ML-r²SCAN gives orthorhombic Pb1 S7 Tl4 (space group Pmn2_1) a predicted minimum vertical gap between the valence and conduction bands of 1.13 eV.